Estimates, from a fitted model

For each compound: ML-estimated band gap E_g [eV]; ML-estimated volume per atom [Å³ per atom]; ML-estimated thermal conductivity [W/(m K)]; ML-estimated ΔH_f [eV per atom]
Nd14AgSe12Cl19 | 2.81 25 0.9 -2.4
La2Ta2Cl2O7 | 4.26 15.1 2.0 -3.3
Al0.25In0.75Sb | 0.63 33 5.3 -0.18
Ga2AsS3 | 2.28 22 2.6 -0.76
selenium dichloride | 2.72 29 1.4 -0.34
Zn0.98Mn0.02Te | 2.28 28 9 -0.59
Mo0.06Pd0.94Se2 | 0.70 22 7.1 -0.27
Cu2ZnSn0.2Ge0.8O4 | 1.80 12.3 2.6 -1.3
C2.7Bi0.3O7 | 2.67 13.8 3.3 -1.1
ZrAg2S2O6F2 | 3.53 14.2 0.8 -1.8
Er2B(VO4)3 | 3.26 12.4 4.2 -2.9
Ge0.25Sn0.75F4 | 6.56 13.5 2.4 -2.5
NiRuF6 | 2.16 12.3 3.2 -2.0
BaK2GeSe4 | 2.77 31 1.0 -1.4
V0.01Se2W0.99 | 1.55 20 27 -0.64
H4Pb3C3.8Sm0.2Br4O4 | 3.63 17.5 0.9 -0.8
HfS0.54O1.46 | 4.17 13.4 6.1 -3.4
CsEr0.97Nd0.03ZnSe3 [Cmcm, No. 63] | 2.52 30 0.9 -1.6
Rb2PtBr6 | 1.81 32 0.65 -1.2
K2Ho2MgZn5Se10 | 2.36 25 1.1 -1.3
Sr0.75Ca0.25N2H4 | 3.93 11.2 3.1 -0.57
Cs4GaSe8 | 1.77 36 0.42 -1.0
RbLaGeS4 | 3.44 27 1.1 -1.5
Fe3Li2S0.04Se3.96 | 0.75 19.0 2.6 -0.71
MnZnFe2Se4 | 1.62 23 3.1 -0.59
NZP-type KHf2P3O12 | 6.52 14.3 3.5 -3.1
Sr0.7Ba0.3Cu2GeS4 | 2.47 21 0.8 -1.0
Sb1.9Bi0.1S3 | 1.58 24 1.0 -0.28
Rb11LiVB3S13 | 2.34 29 0.74 -1.2
Sr3Al2MoO9 | 2.69 11.5 4.1 -3.1
Li0.95K0.05Br | 7.33 22 1.3 -1.8
In0.59Ga0.41As | 0.70 26 8 -0.33